Surrogate-model predictions

ML-HSE06 run on wurtzite GaN, Be on Ga's site next to Na on Ga's site finished: binding energy of the pair in charge state -3 = -0.79 eV
ML-estimated HSE06 run on Hf0.5Zr0.5O2 in hafnia's polar orthorhombic form, with Hf and Zr in alternate (001) planes, complex of an Al_Hf substitution and a W atom occupying a Hf site (remark: shallow levels aren't counted) finished: E(-2/-4) − E_VBM = 5.08 eV
ML-estimated HSE06 run on α-quartz SiO2 (P3221), H_i interstitial beside a vacant silicon site (remark: shallow levels aren't counted) finished: +1/0 thermodynamic level (from VBM) = 2.2 eV
ML-predicted HSE06 run on zinc-blende GaSb, substitutional C on the Sb site paired with the Be-on-Ga substitution at nearest-neighbour distance finished: E_B (neutral) = -0.45 eV
estimated HSE06 run on C (Fd-3m), nearest-neighbour pair of the Be_C substitutional defect and Be on the C sublattice (remark: shallow levels aren't counted) finished: position of the -2/-3 level above the VBM = 4.95 eV
surrogate HSE06 run on beta-Si3N4 (P63/m), carbon in place of one nitrogen atom next to a gallium atom occupying a silicon site (remark: shallow levels aren't counted) finished: energy of the 0/-1 transition above the valence band top = 2.06 eV
surrogate HSE06 run on silicon, Ge occupying one Si site and Ag at a site normally held by Si on neighbouring sites (remark: shallow levels aren't counted) finished: position of the +1/0 level above the VBM = 0.19 eV
ML-predicted HSE06 run on cubic BN, extra, interstitial O atom beside Ti in place of one B atom finished: energy lowering upon pairing, Ti_B(0) + O_i(-2) → Ti_B–O_i(-2) = 1.82 eV
ML-HSE06 run on zinc-blende AlAs (F-43m), first-neighbour pair formed by the Sr-on-Al substitution and one C atom in place of a host As atom finished: binding energy (positive if they attract) (Fermi level at mid-gap) = -0.02 eV
ML-estimated HSE06 run on zinc-blende InP (F-43m), Sr-on-In substitution in the first coordination shell of Hf occupying one In site finished: E_B (neutral) = 1.7 eV
ML-predicted HSE06 run on HfSiO4 (I41/amd), Mn at an interstitial site next to Sb occupying one Hf site finished: fixed-charge binding energy (q = -3) = 0.4 eV
estimated r2SCAN run on 4H-SiC, Hf_Si + V_Si complex in charge state +2 finished: migration barrier = 5.5 eV